Surrogate-model predictions

When hexagonal Zr3Al3C5 (0001) on fluorite CaF2 (111) is calculated with estimated r²SCAN+rVV10 (remark: this method failed a lab check: work of separation), the separation work is 0.98 J m⁻².
We ran estimated r²SCAN+rVV10 on Fm-3m Ir(100) on Fm-3m BaF2(111) (remark: this method failed a lab check: work of separation) and found that its separation work is 0.65 J m⁻².
When tetragonal LaCuOS (001) on trigonal SrMg2Sb2 (0001) is calculated with estimated r²SCAN+rVV10, the separation work is 1.3 J m⁻².
When LiYF4 (101) with an Os (0001) overlayer is calculated with estimated r²SCAN+rVV10 (remark: this method failed a lab check: a work of adhesion's change between two substrates), the ideal work of separation (W_sep) is 0.64 J m⁻².
We ran estimated r²SCAN+rVV10 on antiperovskite Ti3AlN (110) on cubic V3Sn (100) and found that its separation work is 4.26 J m⁻².
We ran estimated r²SCAN+rVV10 on L12 ThRh3 (111) on cubic YPd3 (111) and found that its separation work is 3.73 J m⁻².
When Pm-3m ScPt(110) on Pm-3m FeRh(111) is calculated with estimated r²SCAN+rVV10, the separation work is 3.02 J m⁻².
When tetragonal TaO2 (100) on cubic Nb3Ge (110) is calculated with estimated r²SCAN+rVV10, the separation work is 2.3 J m⁻².
We ran estimated r²SCAN+rVV10 on cubic SrMg (100) on cubic BaSnO3 (110) (remark: this method failed a lab check: work of separation) and found that its separation work is 2.35 J m⁻².
When A-type Nd2O3 (0001) on hexagonal ZnS (0001)B is calculated with estimated r²SCAN+rVV10, the separation work is 0.95 J m⁻².
When monoclinic Hf2Te (100) on cubic PrB6 (111) is calculated with estimated r²SCAN+rVV10, the separation work is 1.55 J m⁻².
When P42/mnm RuO2(110) on Fd-3m LaRu2(100) is calculated with estimated r²SCAN+rVV10, the separation work is 3.59 J m⁻².
We ran estimated r²SCAN+rVV10 on Im-3m Mo(110) on P4/mmm PdHg(110) and found that its separation work is 3.15 J m⁻².
When α-Ti3SiC2 (0001) on tetragonal XeF2 (101) is calculated with estimated r²SCAN+rVV10 (remark: this method failed a lab check: work of separation), the separation work is 6.48 J m⁻².
We ran estimated r²SCAN+rVV10 on hexagonal NbSe2 (0001) on tetragonal Pd4Se (100) and found that its separation work is 1.61 J m⁻².
When I4/mcm CuAl2(211) on Pnma Cr3C2(001) is calculated with estimated r²SCAN+rVV10, the separation work is 3.75 J m⁻².
We ran estimated r²SCAN+rVV10 on I-42m Cu2CdSiTe4(103) on Immm Li2PdO2(001) and found that its separation work is 0.42 J m⁻².
We ran estimated r²SCAN+rVV10 on δ-Ni2Si (100) on tetragonal BaO2 (110) (remark: this method failed a lab check: work of separation) and found that its separation work is 1.23 J m⁻².
When orthorhombic LaYO3 (110) on hexagonal Al5C3N (0001) is calculated with estimated r²SCAN+rVV10, the separation work is 1.31 J m⁻².
When Fddd TiSi2(001) on Pm-3m FeRh(111) is calculated with estimated r²SCAN+rVV10, the separation work is 3.59 J m⁻².
We ran estimated r²SCAN+rVV10 on α-Ti3SiC2 (10-12) on tetragonal AuI (001) (remark: this method failed a lab check: work of separation) and found that its separation work is 0.73 J m⁻².
When hexagonal NbN (10-11) on MAX-phase Ti2AlN (0001) is calculated with estimated r²SCAN+rVV10, the separation work is 3.96 J m⁻².
We ran estimated r²SCAN+rVV10 on cubic BaS (100) on cubic SrTiO3 (100) and found that its separation work is 0.72 J m⁻².
We ran estimated r²SCAN+rVV10 on cubic AlAs (100) on cubic CaTe (100) and found that its separation work is 0.58 J m⁻².
When hexagonal Nb3Te4 (10-10) on SiC (110) [F-43m] is calculated with estimated r²SCAN+rVV10 (remark: this method failed a lab check: work of separation), the separation work is 1.41 J m⁻².
When TaN (10-10) [P-62m] on orthorhombic InGaN2 (100) [wurtzite (11-20)] is calculated with estimated r²SCAN+rVV10 (remark: this method failed a lab check: work of separation), the separation work is 2.92 J m⁻².
We ran estimated r²SCAN+rVV10 on rhombohedral HgIn (01-12) on rhombohedral Sb2Te3 (0001) (remark: this method failed a lab check: work of separation) and found that its separation work is 0.5 J m⁻².
When Sr(111) on BaWO4(101) (scheelite structure) is calculated with estimated r²SCAN+rVV10 (remark: this method failed a lab check: a work of adhesion's change between two substrates), the ideal work of separation (W_sep) is 0.75 J m⁻².
When Fm-3m Al(110) on P6/mmm Li3N(11-20) is calculated with estimated r²SCAN+rVV10 (remark: this method failed a lab check: work of separation), the separation work is 1.86 J m⁻².
We ran estimated r²SCAN+rVV10 on orthorhombic IrGe (001) on rhombohedral TlSbTe2 (11-20) (remark: this method failed a lab check: work of separation) and found that its separation work is 1.07 J m⁻².
We ran estimated r²SCAN+rVV10 on fcc Al (110) on tetragonal CuAu (110) and found that its separation work is 2.56 J m⁻².
We ran estimated r²SCAN+rVV10 on rock-salt TbAs (100) on monoclinic HfSe3 (001) (remark: this method failed a lab check: work of separation) and found that its separation work is 0.58 J m⁻².